crystal	space group	system	theory	remark	result
V (vanadium)	Im-3m, #229	silicon dissolved at low concentration	ML-r²SCAN	-	heat of solution from its element -1.6 eV
BeSiAs2(101)	I-42d, #122	from the bulk band edges	ML-r²SCAN	-	ionization potential 4.9 eV
RbNaSr3O4	P-1	-	ML-r2SCAN+rVV10	-	energy of formation -2.4 eV per atom
Si0.15625Ge0.84375/Si0.90625Ge0.09375 heterojunction on GaAs(110)	-	-	ML-HSE06 with spin–orbit coupling	this method failed a lab check	hole barrier from the first layer into the second 0.4 eV
platinum diselenide monolayer/CuZn (110) interface	-	-	ML-r2SCAN+rVV10 with HSE06 band edges	this method failed a lab check	electron barrier 0.9 eV
K2Mg2Mo3O12	P213	-	ML-r²SCAN	-	hole mass 29 m_e
Zr2Pa14Te3Se21	Imm2, #44	-	ML-r²SCAN	-	energy of formation -1.5 eV per atom
Cd5Ag6Te6As2	Pc, #7	-	ML-r2SCAN+rVV10	-	mean lattice thermal conductivity with one isotope of each element at 300 K by the Boltzmann equation in r2SCAN 0.4 W/(m K)